# Values estimated by a neural network for possibly hypothetical materials (not first-principles results)

| Crystal | Symmetry | Theory | Remark | Result |
|---|---|---|---|---|
| I4/mcm Ta5Ge3(110) on Fm-3m Ag(111) | - | ML-r²SCAN+rVV10 | this method failed a lab check | work of separation 2.75 J/m² |
| Zn3H6Br4Cl8 | I-42m | ML-HSE06 | - | predicted band gap 5.53 eV |
| LaBa2BSe5 | Cmc21 | ML-HSE06 | - | predicted band gap 1.87 eV |
| YRh2 deposited on Si(111), with segregated Ag | - | ML-r²SCAN with HSE06 band edges | this method failed a lab check | electron barrier 0.53 eV |